Properties predicted by machine learning for known or invented materials:

GeSe2O6 (No. 14), single Ge ↔ Se site swap, charge: 0
functional: ML-r2SCAN meta-GGA
swap energy ΔE_swap for two nearby atoms: 3.67 eV

In2Sr3O6 (No. 139), single Sr ↔ In site swap, charge: 0
functional: ML-r2SCAN meta-GGA
swap energy ΔE_swap for two nearby atoms: 1.77 eV

SrCsAsO3 (No. 14), single Sr ↔ As site swap, charge: 0
functional: ML-r2SCAN meta-GGA
swap energy ΔE_swap for two nearby atoms: 3.19 eV

Li2VSiO5 (P4/nmm), Si and Li on each other's sites, charge: 0
functional: ML-r2SCAN meta-GGA
swap energy ΔE_swap for two nearby atoms: 4.07 eV

Al3Ni2Si (No. 129), single Si ↔ Ni site swap, charge: 0
functional: ML-r2SCAN meta-GGA
swap energy ΔE_swap for two nearby atoms: 1.56 eV

In2AuSc3 (No. 123), single In ↔ Au site swap, charge: 0
functional: ML-r2SCAN meta-GGA
swap energy ΔE_swap for two nearby atoms: 0.25 eV

GaTa2Y (No. 63), single Ta ↔ Y site swap, charge: 0
functional: ML-r2SCAN meta-GGA
swap energy ΔE_swap for two nearby atoms: 1.92 eV

Be4Te3Se (No. 215), single Te ↔ Be site swap, charge: 0
functional: ML-r²SCAN+rVV10
swap energy ΔE_swap for two nearby atoms: 6.86 eV

PrCu3Mn4O12 (R-3m), Mn and Pr on each other's sites, charge: 0
functional: ML-r²SCAN+U
swap energy ΔE_swap for two nearby atoms: 4.30 eV

Ni3Sr2Zr3 (No. 193), single Sr ↔ Zr site swap, charge: 0
functional: ML-r2SCAN meta-GGA
swap energy ΔE_swap for two nearby atoms: 1.15 eV

IrLaSb (No. 109), single Sb ↔ Ir site swap, charge: 0
functional: ML-r2SCAN meta-GGA
swap energy ΔE_swap for two nearby atoms: 1.68 eV

Cu2Zn4AlTa2Si (No. 11), single Zn ↔ Cu site swap, charge: 0
functional: ML-r2SCAN meta-GGA
swap energy ΔE_swap for two nearby atoms: 0.13 eV

PtLaAs (No. 109), single Pt ↔ La site swap, charge: 0
functional: ML-r2SCAN meta-GGA
swap energy ΔE_swap for two nearby atoms: 5.74 eV

AuCrS2 (R3m), S and Cr on each other's sites, charge: 0
functional: ML-r2SCAN meta-GGA
swap energy ΔE_swap for two nearby atoms: 6.98 eV

Fe2RuGe2 (No. 139), single Ge ↔ Fe site swap, charge: 0
functional: ML-r2SCAN meta-GGA
swap energy ΔE_swap for two nearby atoms: 1.63 eV

FeY2F8 (P21/c), Y and Fe on each other's sites, charge: 0
functional: ML-r2SCAN meta-GGA
swap energy ΔE_swap for two nearby atoms: 1.27 eV

PbCu2La2 (No. 127), single Pb ↔ Cu site swap, charge: 0
functional: ML-r2SCAN meta-GGA
swap energy ΔE_swap for two nearby atoms: 0.97 eV

Rh2Zr4N (No. 227), single Zr ↔ Rh site swap, charge: 0
functional: ML-r2SCAN meta-GGA
swap energy ΔE_swap for two nearby atoms: 2.47 eV

In5CuGe3 (P63/mcm), Cu and Ge on each other's sites, charge: 0
functional: ML-r2SCAN meta-GGA
swap energy ΔE_swap for two nearby atoms: 0.40 eV

RhAgF7 (No. 14), single Ag ↔ Rh site swap, charge: 0
functional: ML-r²SCAN+rVV10
swap energy ΔE_swap for two nearby atoms: 1.66 eV

Ga7Ti4SrGe5 (No. 156), single Ge ↔ Ga site swap, charge: 0
functional: ML-r2SCAN meta-GGA
swap energy ΔE_swap for two nearby atoms: 0.06 eV

Ti2Gd2O7 pyrochlore, single Gd ↔ Ti site swap, charge: 0
functional: ML-r2SCAN meta-GGA
swap energy ΔE_swap for two nearby atoms: 2.12 eV

Re2AlSc7B12C2 (No. 146), single Al ↔ Sc site swap, charge: 0
functional: ML-r2SCAN meta-GGA
swap energy ΔE_swap for two nearby atoms: 1.85 eV

Al5Co4Li3 (No. 190), single Co ↔ Li site swap, charge: 0
functional: ML-r2SCAN meta-GGA
swap energy ΔE_swap for two nearby atoms: 0.72 eV